Sr2AlFe2Pt3Rh2 [C2/c] by ML-r2SCAN meta-GGA => bulk modulus 117 GPa